* Sr$_2$MgAl$_7$ in P$\bar{4}$m2: ML-r2SCAN interband ε2 (1.5 eV) 26.7
* Ge$_5$MgGa$_3$ in P6$_3$/mcm: ML-r2SCAN interband ε2 (1.5 eV) 34.6
* TaNbCrMn in P4mm: ML-r2SCAN interband ε2 (1.5 eV) 23.0
* Zr$_4$NS$_3$ in Cmmm: ML-r2SCAN interband ε2 (1.5 eV) 27.2
* HfTiFe$_2$ in Fm$\bar{3}$m: ML-r2SCAN interband ε2 (1.5 eV) 26.4
* WAlRh$_2$ in Fm$\bar{3}$m: ML-r2SCAN interband ε2 (1.5 eV) 23.5
* BaMg$_8$Al$_4$ in I4/mmm: ML-r2SCAN interband ε2 (1.5 eV) 39.4
* In$_3$Si$_3$Ru$_8$Pt$_3$ in Cm: ML-r2SCAN interband ε2 (1.5 eV) 33.5
* Be$_2$Ag$_5$Mo$_2$As$_5$Au$_2$ in P6/m: ML-r2SCAN interband ε2 (1.5 eV) 20.5
* SnCo4Zn3 in R-3m: ML-r2SCAN interband ε2 (1.5 eV) 24.2
* La$_8$In in I4/mmm: ML-r2SCAN interband ε2 (1.5 eV) 34.6
* Ca$_6$RuPdPt$_2$ in R3: ML-r2SCAN interband ε2 (1.5 eV) 19.3
* La$_5$Sr in Cmmm: ML-r2SCAN interband ε2 (1.5 eV) 29.5
* AlPdCu in P$\bar{6}$m2: ML-r2SCAN interband ε2 (1.5 eV) 12.8
* TaCoRhAu in P4/m: ML-r2SCAN interband ε2 (1.5 eV) 33.9
* La$_2$GaGePd$_2$ in Imm2: ML-r2SCAN interband ε2 (1.5 eV) 19.7
* LaRhZnSi2 in I-4m2: ML-r2SCAN interband ε2 (1.5 eV) 17.1
* Sr$_2$VB$_2$ in Cmmm: ML-r2SCAN interband ε2 (1.5 eV) 12.4
* CuCoCr$_4$S$_8$ in F$\bar{4}$3m: ML-r2SCAN interband ε2 (1.5 eV) 4.45
* Ru$_2$WGa in Fm$\bar{3}$m: ML-r2SCAN interband ε2 (1.5 eV) 15.7
* Sr$_2$LaAg$_3$Zn$_4$ in P$\bar{4}$m2: ML-r2SCAN interband ε2 (1.5 eV) 21.1
* Ga3Pd2Cu in Fd-3m: ML-r2SCAN interband ε2 (1.5 eV) 28.5
* SrCa$_2$BaZn$_4$ in R$\bar{3}$m: ML-r2SCAN interband ε2 (1.5 eV) 9.9
* RuGaSn2Te in P4/mmm: ML-r2SCAN interband ε2 (1.5 eV) 9.8